# Learned estimates of DFT results for materials that may not exist

[ML-DFT-r2SCAN] Pd17Ni7Cu6Fe4 in R-3: bulk modulus = 185 GPa
[ML-DD-RSH-CAM] AlGaAg2O4 in P-3m1, vanadium atom occupying a Ga lattice site (remark: further charges may be stable): transition level above valence band (+1/0) = 1.33 eV
[ML-DFT-r2SCAN] Co2AgSn4 in R-3m: plasma frequency = 4.41 eV
[ML-DFT-r2SCAN] Sc4Ir2SeGa in R-3m: plasma frequency = 3.82 eV